Estimates for ideal, clean interfaces

With ML-estimated r2SCAN+rVV10, we obtain for hexagonal NbSe2 (0001)/MAX-phase Ti2AlN (10-10) a work of separation of 1.36 J/m².
With ML-estimated r2SCAN+rVV10, we obtain for orthorhombic FeAl6 (100)/cubic FeSi (110) (remark: this method failed a lab check: work of separation) a work of separation of 3.52 J/m².
With ML-estimated r2SCAN+rVV10, we obtain for η′-Cu6Sn5 (100)/orthorhombic SrV2O6 (001) (remark: this method failed a lab check: work of separation) a work of separation of 0.62 J/m².
Calculations on tetragonal Nb5Si3 (110)/cubic PbSe (110) with ML-estimated r2SCAN+rVV10 (remark: this method failed a lab check: work of separation) yield a work of separation of 2.27 J/m².
Calculations on Pa-3 CuS2(110) on Fm-3m Co(110) with ML-estimated r2SCAN+rVV10 yield a work of separation of 3.07 J/m².
Calculations on rhombohedral AgInO2 (01-12)/orthorhombic FeP2 (010) with ML-estimated r2SCAN+rVV10 yield a work of separation of 1.59 J/m².
With ML-estimated r2SCAN+rVV10, we obtain for tetragonal WSi2 (001)/ε-Cu15Si4 (100) a work of separation of 2.95 J/m².
Calculations on Fm-3m TiN(100) on I-42m V3S(110) with ML-estimated r2SCAN+rVV10 yield a work of separation of 2.18 J/m².
Calculations on hexagonal GaN (10-10)/orthorhombic Rh2O3 (100) with ML-estimated r2SCAN+rVV10 yield a work of separation of 2.23 J/m².
Calculations on P4/nmm LaCuOSe(102) on Pm-3m SrTiO3(100) with ML-estimated r2SCAN+rVV10 yield a work of separation of 1.4 J/m².
With ML-estimated r2SCAN+rVV10, we obtain for perovskite YScO3 (110)/rhombohedral AgScO2 (0001) a work of separation of 1.56 J/m².
With ML-estimated r2SCAN+rVV10, we obtain for tetragonal GeO2 (110)/cubic CdS (110) a work of separation of 0.39 J/m².
With ML-estimated r2SCAN+rVV10, we obtain for P-3m1 Ti2O(01-11) on I4/mmm In(101) a work of separation of 2.06 J/m².
Calculations on P63/mmc Zr(10-11) on Cmcm BaPdS2(110) with ML-estimated r2SCAN+rVV10 (remark: this method failed a lab check: work of separation) yield a work of separation of 3.19 J/m².
With ML-estimated r2SCAN+rVV10, we obtain for R-3c Ga2O3(01-12) on Pna21 CdP2(010) a work of separation of 0.8 J/m².
With ML-estimated r2SCAN+rVV10, we obtain for cubic MnS (100)/CdSb-type ZnAs (010) a work of separation of 0.68 J/m².
Calculations on tetragonal AgIn5Se8 (001)/cubic ZnGa2O4 (100) with ML-estimated r2SCAN+rVV10 yield a work of separation of 0.61 J/m².
With ML-estimated r2SCAN+rVV10, we obtain for C2/c Cu6Sn5(110) on I-42d CuInS2(110) (remark: this method failed a lab check: work of separation) a work of separation of 1.02 J/m².
Calculations on hexagonal Ho (10-11)/hexagonal Mg (0001) with ML-estimated r2SCAN+rVV10 yield a work of separation of 1.76 J/m².
Calculations on fcc Cu (111)/trirutile MgSb2O6 (001) with ML-estimated r2SCAN+rVV10 (remark: this method failed a lab check: work of separation) yield a work of separation of 2.13 J/m².
With ML-estimated r2SCAN+rVV10, we obtain for hexagonal V2AlC (10-10)/cubic NdSe (100) a work of separation of 1.35 J/m².
Calculations on R-3m PtCoO2(0001) on Pm-3n Mo3Si(110) with ML-estimated r2SCAN+rVV10 yield a work of separation of 6.15 J/m².
Calculations on cubic MgAg (110)/rock-salt ThSe (100) with ML-estimated r2SCAN+rVV10 yield a work of separation of 1.06 J/m².
With ML-estimated r2SCAN+rVV10, we obtain for orthorhombic Si2CN4 (100)/orthorhombic BaZnF4 (010) a work of separation of 0.9 J/m².
With ML-estimated r2SCAN+rVV10, we obtain for trigonal Ti2O (0001)/cubic Si (111) (remark: this method failed a lab check: work of separation) a work of separation of 3.78 J/m².
With ML-estimated r2SCAN+rVV10, we obtain for the interface between Cu (001) and orthorhombic perovskite-structured LaGaO3 (120) (remark: this method failed a lab check: a work of adhesion's change between two substrates) a work of separation of 1.19 J/m².
With ML-estimated r2SCAN+rVV10, we obtain for Fm-3m Ag(100) on Fm-3m LaH2(110) a work of separation of 1.35 J/m².
Calculations on rhombohedral PdCoO2 (01-12)/rhombohedral RbTmO2 (10-14) with ML-estimated r2SCAN+rVV10 (remark: this method failed a lab check: work of separation) yield a work of separation of 1.07 J/m².
With ML-estimated r2SCAN+rVV10, we obtain for tetragonal PdHg (101)/monoclinic InTaO4 (010) (remark: this method failed a lab check: work of separation) a work of separation of 0.88 J/m².
With ML-estimated r2SCAN+rVV10, we obtain for the interface between Ni (111) and C (0001) (graphite type) (remark: this method failed its lab check) a work of separation of 0.42 J/m².
Calculations on TiSi2-type RuAl2 (111)/monoclinic HfO2 (11-1) with ML-estimated r2SCAN+rVV10 yield a work of separation of 1.75 J/m².
Calculations on Ca(111) on KCl(001) (rock salt structure) with ML-estimated r2SCAN+rVV10 (remark: this method failed a lab check: a work of adhesion's change between two substrates) yield a work of separation of 0.22 J/m².